None of the values below was calculated or measured; each is a machine-learned estimate of what the named method would yield. Some random noise has been added.

The table lists the ML-HSE06 binding energy E_b (neutral pair from neutral constituents, > 0 is attractive) for Te on Ge's site next to interstitial Ru in diamond-cubic Ge (Fd-3m) as 1.0 eV.
For a system consisting of a nearest-neighbor Sb_Si–Co_Si pair in zinc-blende SiGe (F-43m, modeled as an ordered alloy), the ML-HSE06 binding energy (positive if they attract) (between neutral defects) is 1.33 eV.
Modelling a vacancy of Al next to Co on Al's site in α-Al2O3 (R-3c) with ML-HSE06, one finds that the binding energy (positive if they attract) (between neutral defects) is 1.1 eV.
The bulk-to-interface segregation energy for the Ga_Si substitutional defect located at the Si(111)/Ru boundary (remark: an idealized interface), according to ML-r2SCAN, is -0.7 eV.
ML-HSE06 predicts the pairing energy for neutral pair from neutral constituents (> 0 is attractive) for Co_Si–S_C in 3C-SiC (F-43m) to be 3.2 eV.
Note on an interstitial Na atom at the boundary between Si(110) and a film of WB (remark: an idealized interface): energy of segregation (dopant at the optimal interface site minus dopant in the semiconductor) with ML-r2SCAN is -2.2 eV.
Method: ML-r2SCAN+rVV10; property: relaxed interfacial work of separation; structure: the Ca(001)/ScB2(10-11) interface after the addition of Cl at a coverage of 0.62 ML (remark: this method has passed no lab check, and failed one on pairs that react); value: 1.57 J m⁻².
If you need the binding energy (positive if they attract) (between neutral defects) for a pair made of an O-on-Se substitution and a vanadium-on-W substitution in 2H-WSe2 (P6_3/mmc), ML-HSE06 gives 0.3 eV.
In this work, the incremental binding energy (separate cluster and interstitial minus the combined complex, all neutral) for interstitial S attached to a vacancy with one As on neighbouring lattice sites in silicon-I at the ML-HSE06 level is about 5.02 eV.
The ML-HSE06 value of the binding energy (neutral pair from neutral constituents, positive if bound) for the Bi_Ga–Cl_i complex in GaSb-I is about 1.3 eV.
The ML-r2SCAN number for the interfacial segregation energy (energy at the preferred interface site, taking the semiconductor interior as zero) of one Si atom in place of a host Ge atom sitting between the LaGe film and the Ge(001) surface (remark: an idealized interface) is 0.20 eV.
Entry for the Ni_i-Ag_Sc associate in C-type scandium oxide: ML-HSE06 E_bind (positive if bound) for neutral defects = 5.6 eV.
The ML-HSE06 prediction for the binding energy (positive if they attract) (between neutral defects) of Cd on Ga's site next to O on Sb's site in zinc-blende GaSb (F-43m) is 1.53 eV.
Method: ML-r2SCAN+rVV10; property: interfacial work of separation (both surfaces relaxed, impurity retained by the one that binds it more strongly); structure: the Bi(0001)/Ti2N(111) stack with F at 1.62 monolayer coverage between the layers (remark: this method has passed no lab check, and failed one on pairs that react); value: 0.19 J m⁻².
The ML-r2SCAN interfacial segregation energy for one Mg atom in place of a host Si atom sitting between the Yb (fcc) film and the SiGe(110) surface (remark: an idealized interface) is -2.8 eV.
